# Neural-network predictions (not calculations)

ML-HSE06 with spin–orbit coupling run on junction between Zn0.5Hg0.5S and In0.0625Al0.875Ga0.0625As grown on GaAs(001) (remark: this method failed a lab check) finished: ΔEv (Hg0.5Zn0.5S relative to In0.0625Al0.875Ga0.0625As) = -0.66 eV
ML-r²SCAN run on sodium selenide [Fm-3m, #225], at T = 300 K finished: lattice contribution to thermal conductivity in the isotopically pure limit = 5.3 W m⁻¹ K⁻¹
ML-r²SCAN+rVV10 with HSE06 band edges run on NdSb(100) contact to Ba3MgNb2O9(01-11) (remark: this method failed a lab check; 4f levels left out) finished: n-type barrier height = 0.34 eV
ML-HSE06 run on Mg2Si2AsP3 [C2, #5], substitutional vanadium impurity at the Mg site (remark: further charges may be stable) finished: (0/+) level relative to the valence band maximum = 0.81 eV
ML-r²SCAN+rVV10 run on RbPu2Cl6 [P-31m, #162] finished: predicted VBM–CBM gap = 0.00 eV
ML-r²SCAN+rVV10 run on In2AlPt2 [C2/m], (010) surface finished: WF = 4.57 eV
ML-r²SCAN with HSE06 band edges run on ScRh on AlGaN2(10-10) (remark: this method failed a lab check) finished: n-type barrier height = 1.46 eV
ML-HSE06 run on KSrLaCl6 [P-31c] finished: predicted VBM–CBM gap = 6.73 eV